Learned estimates of DFT results for materials that may not exist

Crystal	Method	Remark	Result
orthorhombic SnS(100) on top of 6H SiC(0001)A, lattice match 2	ML-r²SCAN+rVV10 with HSE06 band edges	-	valence band lineup (SnS measured from SiC) 0.9 eV
I4/mmm Sr4As2O(001) on Fd-3m Ge(100)	ML-r²SCAN+rVV10 with HSE06 band edges	-	valence band lineup (Sr4As2O measured from Ge) -1.1 eV
Fm-3m Rb2PtCl6(110) on Pm-3m BaSnO3(100)	ML-r²SCAN+rVV10 with HSE06 band edges	-	valence band lineup (Rb2PtCl6 measured from BaSnO3) -1.1 eV
trigonal CaMg2Sb2(0001) on top of monoclinic Bi2Se3O10(11-1)	ML-r²SCAN+rVV10 with HSE06 band edges	-	valence band lineup (CaMg2Sb2 measured from Bi2Se3O10) 3.9 eV
P-43m Cu3TaTe4(100) on Pnma SrY2O4(001)	ML-r²SCAN+rVV10 with HSE06 band edges	-	valence band lineup (Cu3TaTe4 measured from SrY2O4) 1.9 eV
tetragonal Pb2ZrTiO6(110) [perovskite (100)] on top of orthorhombic CsPbBr3(010)	ML-r²SCAN+rVV10 with HSE06 band edges	-	valence band lineup (Pb2ZrTiO6 measured from CsPbBr3) -1.5 eV
trigonal Pr2O2Se(0001) on top of trigonal SrMg2Sb2(0001)	ML-r²SCAN+rVV10 with HSE06 band edges	4f levels left out	valence band lineup (Pr2O2Se measured from SrMg2Sb2) -1.6 eV
tetragonal Ba3In2O6(001) on top of rhombohedral RbHoS2(0001)	ML-r²SCAN+rVV10 with HSE06 band edges	4f levels left out	valence band lineup (Ba3In2O6 measured from RbHoS2) -2.0 eV
tetragonal Ba2OTe(001) on top of tetragonal BaSrTi2O6(110) [perovskite (100)]	ML-r²SCAN+rVV10 with HSE06 band edges	-	valence band lineup (Ba2OTe measured from BaSrTi2O6) 2.2 eV
Pbam Ca2SnO4(101) on I4/mmm Ca4Sb2O(001)	ML-r²SCAN+rVV10 with HSE06 band edges	-	valence band lineup (Ca2SnO4 measured from Ca4Sb2O) -3.7 eV
cubic AlAs(110) on top of cubic BaTe(100)	ML-r²SCAN+rVV10 with HSE06 band edges	-	valence band lineup (AlAs measured from BaTe) 0.0 eV
orthorhombic OsP2(010) on top of orthorhombic SrGd2O4(100)	ML-r²SCAN+rVV10 with HSE06 band edges	4f levels left out	valence band lineup (OsP2 measured from SrGd2O4) 1.0 eV